Q: What does ML-r²SCAN+rVV10 give for Ge18H8Sb2F4O4 (P-1)?
A: The hole effective mass is 0.67 mₑ.

Task: estimate the ML-r²SCAN result for cubic ScPtBi (F-43m, cubic) (remark: without LO-TO splitting).
Answer: highest-frequency Γ mode without LO–TO splitting 204 cm⁻¹

Task: estimate the ML-HSE result for monoclinic Lu15InHf16O56 (C2, monoclinic).
Answer: estimated Eg 5.87 eV

Task: estimate the ML-r²SCAN+rVV10 with HSE06 band edges result for P-62m TaN(10-11)/P41212 SiO2(101) (remark: this method failed a lab check).
Answer: n-type barrier height 2.74 eV

Q: What does ML-HSE06+D3 give for the v_S (q = 0) defect in hexagonal Mn2SeS (P-6m2, hexagonal) (S-rich limit)?
A: The formation enthalpy is 3.70 eV.

Q: What does ML-r²SCANh give for triclinic Ba4Cd3CuP4F4 (P-1, triclinic) (remark: without LO-TO splitting)?
A: The highest-frequency Γ mode without LO–TO splitting is 340 cm⁻¹.

Task: estimate the ML-r²SCAN+rVV10 result for K2MnSe2 (Ibam).
Answer: hole effective mass 6.5 mₑ

Task: estimate the ML-r²SCAN result for a single titanium impurity atom in alpha-elemental chromium.
Answer: E_sol relative to the pure solute element 0.39 eV